# Machine-learning estimates

We ran ML-r2SCAN+rVV10 on SiC(110) (F-43m)/SnSb₂Te₄(0001) (remark: this method failed a lab check) and found that its interfacial work of separation is 0.69 J m⁻².